Surrogate-model predictions

| Crystal | Method | Remark | Work of separation [J/m2] |
|---|---|---|---|
| P-6m2 MoC (11-20) grown on P6_3/mmc CuAlO2 (11-20) | ML-estimated r2SCAN+rVV10 | this method failed a lab check: work of separation | 2.5 |